Approximate values from a learned model for real and hypothetical materials:

crystal & space group & case & functional & remark & result \\
\hline
Pbca PdS2(001) on a Fm-3m LiCl(100) substrate & - & - & ML-r2SCAN+rVV10 with HSE06 band edges & - & valence band offset (PdS2 relative to LiCl) 2.65 eV \\
Se3Ge2 & P31m & Ge and Se on each other's sites, charge: 0 & ML-r²SCAN & - & total energy change on exchanging the positions of two nearby atoms 1.89 eV \\
alpha-Al & - & dilute Y solute & ML-r²SCAN & - & dissolution energy from the elemental solute -0.67 eV \\
amorphous Ga63Sb13Se24 & - & - & ML-r2SCAN+rVV10 & a learned potential made the glass & mass density (ρ) 5.32 g/cm3 \\